Estimated by a model fitted to DFT

{"formula": "Al2O3", "sg": "C2/m", "case": "Pt on interstitial sites in charge state +1, θ-phase", "xc": "estimated r2SCAN", "migration barrier [eV]": 0.58}
{"formula": "wurtzite ZnO", "case": "C_O bound to a nearest-neighbour O vacancy in charge state -2", "xc": "ML-r2SCAN", "energy barrier for diffusion (excluding formation) [eV]": 2.73}
{"formula": "bixbyite In2O3", "case": "+1 state of As on interstitial sites", "xc": "ML-HSE06", "rate-limiting migration barrier [eV]": 1.25}
{"formula": "SiC", "case": "Bi_int with charge +1, 4H", "xc": "ML-predicted r2SCAN", "migration barrier [eV]": 2.66}
{"formula": "Ga2O3", "sg": "C2/m", "case": "vacancy-mediated W diffusion, β-phase, on Ga's site, paired with a vacancy of Ga, charge 0", "xc": "ML-estimated r2SCAN", "rate-limiting migration barrier [eV]": 2.98}
{"formula": "zinc-blende BAs", "case": "Ta_B bound to a nearest-neighbour B vacancy, q = -1", "xc": "ML-estimated HSE06", "activation energy for migration [eV]": 3.93}
{"formula": "Y3Al5O12", "sg": "Ia-3d", "case": "interstitial Ge, q = +4, garnet", "xc": "ML-predicted HSE06", "long-range migration barrier [eV]": 1.39}
{"formula": "wurtzite GaN", "case": "vacancy-mediated Cd_Ga (V_Ga partner) in charge state -4", "xc": "estimated r2SCAN", "diffusion barrier [eV]": 2.17}
{"formula": "CdTe", "sg": "F-43m", "case": "In on interstitial sites with charge +3, zinc-blende", "xc": "estimated HSE06", "long-range migration barrier [eV]": 1.15}
{"formula": "BeO", "sg": "P63mc", "case": "As migration by the interstitial mechanism, wurtzite, charge 0", "xc": "estimated r2SCAN", "migration barrier [eV]": 1.19}
{"formula": "bulk 2H-WSe2", "case": "In on interstitial sites, q = +3", "xc": "surrogate HSE06", "migration barrier [eV]": 1.37}
{"formula": "Si2N2O", "sg": "Cmc21", "case": "Sc_i, q = +3, orthorhombic", "xc": "estimated r2SCAN", "long-range migration barrier [eV]": 0.97}